Q: What does ML-r²SCAN+rVV10 on a learned potential's paths give for Cu vacancy hopping in Cu4Si3Hg3Te12Au2 (#2) (ion charge: 1, path: the easiest)?
A: The migration energy is 0.9 eV.

Task: estimate the ML-HSE06 on a learned potential's paths result for Cd_i diffusion in Cd4BeTe5 (#44) (ion charge: 2, path: the easiest).
Answer: migration energy 0.4 eV

Q: What does ML-HSE06 on a learned potential's paths give for O_i diffusion in La2Pb2O7 (#227) (path: the easiest)?
A: The migration energy is 1.3 eV.

Task: estimate the ML-r²SCAN on a learned potential's paths result for Mg_i diffusion in magnesium germanide (#62) (path: the easiest).
Answer: migration energy 0.2 eV